ML-r²SCAN gives Rh2Ta3S6 (space group R32) a ΔEf of -1.0 eV per atom.